Calculated results with some random noise added

crystal	space group	case	theory	remark	result
BAs	F-43m	Mg migration by the interstitial mechanism, zinc-blende, charge +2	approximate HSE06	-	energy barrier for diffusion (excluding formation) (in all three dimensions) 2.25 eV
TiO2	P42/mnm	Cr interstitial, q = +3, rutile, unpaired electrons: 3	approximate r2SCAN	By the program's test, r2SCAN's top is a crossing of two electronic states, and not a smooth saddle	kinetic barrier to long-range diffusion (along [0 0 1]) 1.14 eV
wurtzite GaN	-	Mg_Ga-V_Ga pair in charge state -4	approximate HSE06	The guest and the vacancy have formal charges of one sign, so they may repel, and be kept together only by the definition	migration energy (within the (0 0 1) plane) 2.45 eV
Y3Al5O12	-	Si_i carrying total charge +2, garnet	approximate HSE06	1 of the search's elastic bands or relaxations gave no result, which could hide a lower path; In r2SCAN a form with the displaced host atom further from the guest, or the host further rearranged, lies up to 0.4 eV below the lowest compact form	migration enthalpy (in all three dimensions) 1.2 eV
SiC	P63mc	migration of the vanadium interstitial, 4H, q = 0, unpaired electrons: 1	approximate r²SCAN	The lowest form's or the saddle's largest moves, in the smaller cell and then in HSE06, add up to over 0.8 Å, so HSE06's value is less sure	migration barrier in the (0 0 1) plane 2.93 eV
bcc Mo	-	mobile interstitial H	approximate r2SCAN	-	migration barrier (in all three dimensions) 0.07 eV
C	Fd-3m	+1 state of Al_i, diamond-cubic	approximate r2SCAN	-	migration barrier (in all three dimensions) 0.72 eV
Ga2O3	C2/m	migration of interstitial C, β-phase, charge 0	approximate r2SCAN	-	migration barrier (along [0 1 0]) 1.56 eV
CaF2	Fm-3m	+1 state of interstitial Na atoms, fluorite-type	approximate r2SCAN	-	migration barrier (in all three dimensions) 2.36 eV
InGaAs2	-	Na interstitial carrying total charge +1, ordered zinc-blende	approximate r2SCAN	-	energy barrier for diffusion (excluding formation) (within the (0 0 1) plane) 0.71 eV
Ni	Fm-3m	Ge_Ni + V_Ni complex, fcc	approximate r2SCAN	-	migration enthalpy (in all three dimensions) 1.34 eV
ZnO	P63mc	Ru migration by the interstitial mechanism, wurtzite, charge +3, unpaired electrons: 1	approximate r2SCAN	The search reached its limit of time before it had tried every likely hop, so a lower path is likelier than usual	activation energy for migration (in all three dimensions) 1 eV
Si2N2O	Cmc21	Pd migration by the interstitial mechanism, orthorhombic, charge 0	approximate HSE06	-	long-range migration barrier (along [0 0 1]) 0.35 eV